Estimates, from a fitted model

For each compound: ML-estimated lattice parameter a [Angstrom]; ML-estimated tensile modulus [GPa]; ML-estimated volume per atom [Å³]; ML-estimated polycrystalline bulk modulus [GPa]
SmRe2Ge2 (P4/nmm): 4.964 182 18.0 150
BaGd2SrO5 (P4/mbm): 7.82 138 16.3 100
Tm0.1Yb0.9B2 (P6/mmm): 4.551 231 11.5 170
Ti0.47Cr0.53B2 (P6/mmm): 3.096 541 8.0 240
RhBi3WO9 (P6_3): 7.42 113 13.5 80
La2In8Pt (P4/mmm): 4.660 81 25 65
Fe2Mo4Ir (Fd-3m): 6.88 303 14.0 280
K3Si2P3O13 (P-62m): 8.35 121 12.4 77
GdFe4As12 (Im-3): 8.18 202 16.8 120
Ti0.3W0.7B2 (P6/mmm): 3.283 519 8.4 310
Ir0.9Rh0.1 (P6_3/mmc): 4.700 510 14.0 340
O0.95Ca0.05Pd2Al3 (P6/mmm): 7.99 177 13.9 160
MgMn3C (P4/mmm): 3.970 182 12.3 120
C3S (Pm-3n): 6.83 27.0 15.1 19
Co0.72Ru0.28Se1.63 (P-3m1): 6.43 102 17.2 80
Cs2Ti0.58Sn0.42Br6 (Fm-3m): 11.55 15.4 35 11
Lu5Mg5Al12Co4Si6 (P4/mmm): 7.25 165 17.0 100
W0.46Mo0.54B2 (P6_3/mmc): 2.995 510 8.8 310
Ca3.5Tb0.5Bi3 (I-43d): 9.93 58 32 42
CsErTe2 (R-3m): 4.493 44.0 38 30
Mn2.95Ga0.9Si0.1 (P6_3/mmc): 5.610 161 13.5 90
Sm3AlNiS7 (P6_3): 9.72 88 21 69
Sr1.9Co0.1SmSbO6 (Fm-3m): 7.62 169 14.3 150
PbZrF6 (lead hexafluorozirconate) (R-3m): 6.80 65 13.8 56